Machine-learning estimates, not calculations

ML-predicted r2SCAN meta-GGA gives B hopping between interstitial positions in HfO₂ (Pca2₁) (polar orthorhombic, q=+1) a migration barrier of 1.16 eV.